Estimated by a model fitted to DFT

crystal  case  functional  remark  (+/0) donor level above the valence band [eV]
monoclinic hafnia  (Ni<sub>Hf</sub>–O<sub>i</sub>) defect complex  ML-estimated hybrid DFT (HSE06)  shallow levels aren't counted  1.05